Q: What does ML-r2SCAN+rVV10 give for PbHg6As8Te20 (P1)?
A: The mean atomic volume is 32.1 A^3/atom.

Task: estimate the ML-r2SCAN+U result for trigonal Bi2UO6 (P-3m1, no. 164).
Answer: mean atomic volume 14.1 A^3/atom

Task: estimate the ML-r2SCAN+rVV10 result for rhombohedral RbInAl2Cl8 (R-3, no. 148).
Answer: mean atomic volume 28.6 A^3/atom

Task: estimate the ML-r2SCAN+rVV10 result for monoclinic Sc2GeO5 (P21/c, no. 14).
Answer: mean atomic volume 11.8 A^3/atom

Task: estimate the ML-DFT (r2SCAN) result for tetragonal Ti4W8Au3 (I4mm, no. 107).
Answer: mean atomic volume 16.0 A^3/atom

Q: What does ML-r2SCAN+rVV10 give for C11H11N3Te (P21)?
A: The mean atomic volume is 10.5 A^3/atom.

Q: What does ML-DFT (r2SCAN) give for Ac2HfN2S2 (I41/acd)?
A: The mean atomic volume is 20.2 A^3/atom.

Q: What does ML-r2SCAN+rVV10 give for orthorhombic Ag2AuPt (Cmcm, no. 63)?
A: The mean atomic volume is 16.5 A^3/atom.

Task: estimate the ML-DFT (r2SCAN) result for cubic BaNb2Al20 (Fd-3m, no. 227).
Answer: mean atomic volume 17.7 A^3/atom

Q: What does ML-DFT (r2SCAN) give for trigonal ScMg2As2 (P-3m1, no. 164)?
A: The mean atomic volume is 20.9 A^3/atom.

Task: estimate the ML-DFT (r2SCAN) result for Ga7Pb (P-6m2).
Answer: mean atomic volume 20.3 A^3/atom

Task: estimate the ML-DFT (r2SCAN) result for hexagonal Y3CoGa3Sn2 (P-62m, no. 189).
Answer: mean atomic volume 21.4 A^3/atom